Approximate values: calculated results with some random noise added.

This section concerns vanadium in copper at 450 K, whose most negative segregation energy in approximate DFT-r2SCAN is -0.39 eV.
Here the unrelaxed work of separation for largely disordered Y3Ti deposited on ZrO2, with 7 O/nm² at the interface (remark: a learned potential made the glass) is given by approximate DFT-r2SCAN as 3.99 J/m².
With the approximate DFT-r2SCAN functional, the upper-bound migration barrier for 3D percolation for Cl migration by the vacancy mechanism in Al2O3 (C2/m, θ-phase, on O's site, paired with a vacancy of O, charge +1) (remark: At the highest saddle the closed shell isn't the lowest electronic state) works out to 5.7 eV.
In the case of sample 2 of Si0.5Ge0.5 contacted by amorphous Ti0.33(Si,Ge)0.67 with the Si atom at site 1 of plane 1 (adjacent to 2 Ge and 2 Si) replaced by P, the segregation energy E_seg from the bulk from approximate r²SCAN (Ansatz, unrelaxed, k points: 2) is -0.87 eV.
